Surrogate-model predictions

estimated HSE06 predicts that a H atom at an interstitial site beside Li at a Si site in quartz (SiO2) in P3221 has a reaction energy gain for Li_Si(0) + H_i(+1) → Li_Si–H_i(+1) of 2.18 eV.